ML-r²SCAN gives CdZnSnTe4 in No. 82 (temperature: 300) an average lattice thermal conductivity κL at room temperature without isotope scattering (Boltzmann transport equation, r2SCAN) of 2.98 W/m·K.
ML-r²SCAN gives In7GaAl24P32 in No. 215 an average lattice thermal conductivity κL at room temperature without isotope scattering (Boltzmann transport equation, r2SCAN) of 26.7 W/m·K.
ML-r2SCAN+rVV10 gives CsSiTe2 in I422 (temperature: 300) an average lattice thermal conductivity κL at room temperature without isotope scattering (Boltzmann transport equation, r2SCAN) of 0.44 W/m·K.
ML-r2SCAN+rVV10 predicts that Sr2Si2WSe6S2 in No. 62 has an average lattice thermal conductivity κL at room temperature without isotope scattering (Boltzmann transport equation, r2SCAN) of 1.04 W/m·K.
ML-r²SCAN gives Cs2Li2TiO4 in No. 2 (at T = 300 K) a monoisotopic lattice thermal conductivity of 1.03 W/m·K.
ML-r2SCAN+U gives CdMoO2(PO4) in No. 2 (at T = 300 K) a monoisotopic lattice thermal conductivity of 2.17 W/m·K.
ML-r2SCAN+rVV10 gives Cs2Sb2As4Te in No. 2 an average lattice thermal conductivity κL at room temperature without isotope scattering (Boltzmann transport equation, r2SCAN) of 0.49 W/m·K.
ML-r²SCAN gives LaBi3Sb4Se4S10 in No. 8 (at T = 300 K) a monoisotopic lattice thermal conductivity of 0.85 W/m·K.
ML-r2SCAN+rVV10 gives In2Ga2SnGeTe2 in I-42d an average lattice thermal conductivity κL at room temperature without isotope scattering (Boltzmann transport equation, r2SCAN) of 6.4 W/m·K.
ML-r²SCAN predicts that HgMg2Te3 in No. 44 (temperature: 300) has an average lattice thermal conductivity κL at room temperature without isotope scattering (Boltzmann transport equation, r2SCAN) of 1.76 W/m·K.
ML-r2SCAN+U gives H2GaCl5 in Pnma (at 300 K) a monoisotopic lattice thermal conductivity of 0.65 W/m·K.
ML-r2SCAN+rVV10 predicts that Li2In2Si2Ge3 in No. 4 (temperature: 300) has an average lattice thermal conductivity κL at room temperature without isotope scattering (Boltzmann transport equation, r2SCAN) of 2.57 W/m·K.
ML-r²SCAN predicts that Sc5In2Sb3Se13 in No. 8 (at T = 300 K) has a monoisotopic lattice thermal conductivity of 0.95 W/m·K.
ML-r²SCAN predicts that PbTaSbO6 in No. 37 (temperature: 300) has an average lattice thermal conductivity κL at room temperature without isotope scattering (Boltzmann transport equation, r2SCAN) of 2.31 W/m·K.
ML-r2SCAN+U gives BaMo2(P2O7)2 in C2/c (at 300 K) a monoisotopic lattice thermal conductivity of 1.50 W/m·K.
ML-r²SCAN gives Ba3ZnO4 in No. 44 an average lattice thermal conductivity κL at room temperature without isotope scattering (Boltzmann transport equation, r2SCAN) of 2.07 W/m·K.